trigonal CaHf₂Ni₃S₈ in P3m1, at 300 K / ML-r2SCAN / isotopically pure lattice thermal conductivity: 2.80 W/(m K)